# Approximate values from a learned model for materials that may not exist (not calculations)

[ML-r2SCAN] LaZr2Ta3Mn4Ir3O23 (P-1): estimated band gap = 0.48 eV
[ML-r2SCAN] YTl2Ga6Cu16Pd5 (Pnma): energy of formation = -0.23 eV/atom